Estimates, from a fitted model

# ML-estimated hardness [GPa]; ML-estimated volume per atom [Å^3]; ML-estimated melting point [K]; ML-estimated thermal conductivity κ [W/(m K)]
KBr$_{0.3}$Cl$_{0.7}$ = 0.086 32 990 3.51
BaPdS3 = 2.14 24 1240 1.55
Sr$_{2}$YbSbO$_{6}$ = 9.2 13.7 2378 3.23
Mo$_{5}$SiC$_{2}$ = 11.9 12.5 2395 17.8
Ti$_{2}$VS = 7.2 14.6 1999 10.8
Hf$_{2}$GeC = 4.89 15.5 2594 26.7
Hf5NiPb3 = 3.88 21 1698 8.4
La$_{0.31}$Ho$_{2.69}$NbO$_{7}$ = 8.7 13.3 2321 0.91
La$_{0.98}$Sm$_{0.02}$GaO$_{3}$ = 8.1 11.9 1945 5.3
Mg2Tl11 = 0.384 27 539 35.0
Al$_{0.7}$Hf$_{2}$Sn$_{0.3}$C = 5.8 16.5 2466 23.5
monoclinic As$_{1.9}$Cu$_{0.05}$S$_{0.116}$Te$_{2.784}$ (space group C2/m) = 1.40 28 644 0.88
Mg$_{2}$Cd$_{11}$ = 0.95 21 613 69
cubic Pd$_{0.9}$Ga$_{0.1}$ (space group Fm$\bar{3}$m) = 1.74 14.7 1588 42.8
Nb$_{2}$AlB$_{2}$ = 14.6 12.1 2453 36.4
HfTaNbFeIrC5 = 15.0 10.9 2294 8.9
NbPO = 12.3 13.2 1823 8.5
Au$_{0.8}$Hg$_{0.2}$ = 1.34 17.6 1020 79
Ag$_{5}$Sn = 2.28 17.9 918 64
Ce$_{3}$TlC = 2.95 27 1509 1.75
Cr$_{5}$Te$_{2}$Pd = 3.42 16.7 1328 2.66
V6Ge5 = 6.7 14.2 1689 4.21
ZrGe$_{2}$PRu$_{2}$ = 9.4 15.3 1830 7.3
YRh3Co0.69C0.31 = 5.3 15.1 1610 14.3
K$_{6}$MgCdSi$_{5}$P$_{10}$ = 3.70 25 1186 1.81
As$_{1.88}$Cu$_{0.03}$P$_{0.06}$Se$_{2.94}$ = 0.62 26 634 1.12
YPO3.8S0.2 = 7.3 12.6 1786 6.4
PrSi$_{6}$ = 7.9 19.7 1255 12.9
NaLi5Er2N4 = 6.4 11.5 1358 2.78
ErAl$_{5.42}$Fe$_{6.58}$ = 7.8 13.8 1576 9.0
Li$_{5}$In$_{3}$F$_{14}$ = 1.85 11.3 1063 2.82
Ru2C (space group P63/mmc) = 10.0 11.1 1990 20.2